Surrogate-model predictions for possibly hypothetical materials (not calculations):

## Rh (001) bonded to Ta2C (01−11)
ML-r²SCAN+rVV10 results
remark: this method failed a lab check
work of separation: 5.2 J/m²

## K (110) bonded to Ta-terminated ε-TaN-type TaN (0001)
ML-r²SCAN+rVV10 results
remark: this method failed a lab check
work of separation: 1.3 J/m²

## Mg2TeSe in P3m1
ML-r²SCAN and r²SCAN+rVV10 results
static dielectric constant: 7

## amorphous SiO2/HfO2 with a mixed-oxide dipole layer (50% Cs, 50% Te)
ML-DFT-r2SCAN results
remark: a learned potential made the glass; this method failed a lab check; the HfO2 is largely crystalline
threshold shift: -1.50 V

## glassy As24Ge19Sb13Te44
ML-r²SCAN+rVV10 results
remark: a learned potential made the glass
formation energy: 0.1 eV/atom

## Ti5Al2SiN in C2/m
ML-DFT-PBEsol results
predicted band gap: 0.0 eV

## NiAs2 in C2/c, Ni diffusion via vacancies, path: the easiest
ML-HSE06 on a learned potential's paths results
migration barrier: 1.8 eV

## TlTe2O6 in R-3
ML-r²SCAN+U results
bulk modulus: 60 GPa

## BiCrO3 in Ima2
ML-DFT-r2SCAN results
shear modulus: 72 GPa

## PaRhIn2 in Pnma
ML-DFT-r2SCAN results
bulk modulus: 106 GPa

## P42/mnm TaO2(110) on P21/m PbTi3O7(101)
ML-r²SCAN+rVV10 results
remark: this method failed a lab check
work of separation: 1.6 J/m²

## Ti2W3Mo5Re4 in P4/mmm
ML-DFT-r2SCAN results
plasma frequency: 5.0 eV